# Machine-learning estimates for possibly hypothetical materials

crystal, space group, case, functional, remark, result
GaTiOF5, P1, -, ML-DFT-r2SCAN, -, predicted band gap 4.20 eV
RuTe2(111)/MoSe2(0001) heterojunction, -, -, ML-r2SCAN+rVV10 with HSE06 band edges, -, valence offset (film less substrate) -0.42 eV
Sc2NiSe2, Cmmm, -, ML-DFT-r2SCAN, -, shear modulus 43.8 GPa
Ru/AlAs(001), -, -, ML-DFT-r2SCAN, -, interface energy 1.42 J/m²
NaMgF3(001)/ZnGa2O4(110) heterojunction, -, -, ML-r2SCAN+rVV10 with HSE06 band edges, -, valence offset (film less substrate) -2.88 eV
K2ThSeS2, C2/m, -, ML-DFT-HSE06, -, predicted band gap 3.59 eV
GaMoO3, P2_1/m, -, ML-r2SCAN+U, -, hole mass 4.2 m_e
C18H32ZnN2O8P2, P-1, -, ML-r2SCAN+rVV10, -, formation energy -0.47 eV/atom
Mg2AlCu2AsO6, R3m, -, ML-DFT-r2SCAN, -, bulk modulus 147 GPa
Sr2Pd3Sn2, P2_1, -, ML-DFT-r2SCAN, -, shear modulus 22.1 GPa
Li3Sr2US6, C2/m, -, ML-r2SCANh, -, electronic permittivity 4.74
AgInS2(101) with an Y3GaO6(110) overlayer, -, -, ML-r2SCAN+rVV10, this method failed a lab check, work of separation 0.98 J/m²
Ir(111)/Al-ended AlB2(10−14) stack, -, -, ML-r2SCAN+rVV10, this method failed a lab check, work of separation 3.99 J/m²
Y2ScNb8Si2F4, P-3m1, -, ML-DFT-r2SCAN, -, plasma frequency 2.82 eV
Ba2Pd3GaGe4, P-4m2, -, ML-DFT-r2SCAN, -, plasma frequency 4.29 eV
"P63mc GaN(0001)A on Cmcm CaSO4(001), fit 2", -, -, ML-r2SCAN+rVV10 with HSE06 band edges, -, valence offset (film less substrate) 1.43 eV
Sb3AsS6, Pmn21, "(010) surface, from the bulk band edges", ML-DFT-HSE06, -, ionization energy 6.62 eV
P4/nmm BiOI(001) on Fdd2 Sr3As4(110), -, -, ML-r2SCAN+rVV10, this method failed a lab check, work of separation 0.32 J/m²
Bi12Nb3WO28, P1, -, ML-DFT-r2SCAN, -, bulk modulus 65 GPa
Ca0.5Pb0.5ZrO3/Ba0.5Ca0.5Zr0.75Ge0.25O3 heterostructure on a (001) Ba0.5Sr0.5Zr0.75Hf0.25O3 substrate, -, -, an ML model of a dielectric-dependent hybrid + spin-orbit coupling, this method failed a lab check, hole barrier from the first layer into the second 1.28 eV
In0.875Al0.125As0.0625P0.9375/In0.3125Al0.6875As on InP(001), -, -, ML-HSE06 + spin-orbit coupling, this method failed a lab check, electron barrier from the first layer into the second 0.36 eV
BaRu3O7, Pnma, "neutral vacant O site, oxygen chemical potential at its upper limit", ML-r2SCAN+U, -, formation energy 3.13 eV
"a-Te-Se-Ge (15 at.% Se and 9 at.% Ge, balance Te)", -, -, ML-r2SCAN+rVV10, a learned potential made the glass, density 5.42 g/cm³
LaTa2InPO6, P4_32_12, -, ML-PBEsol+U, -, static dielectric constant 34.5